Within ML-r2SCAN+rVV10 shifted to the HSE06 gap, C$_{18}$H$_{22}$Ru$_{2}$O$_{10}$ (space group P-1, triclinic) is found to have a birefringence (λ = 589 nm) of 0.225.